Machine-learning estimates, not calculations

compound	theory	work of separation (WoS) [J/m2]
Pm-3m LaMg(110) on P63/mmc Ti2AlC(0001)	ML-estimated r²SCAN+rVV10	2.62
GeSb$_2$Te$_4$(0001) on CaAgAs(0001)	ML-estimated r²SCAN+rVV10	0.58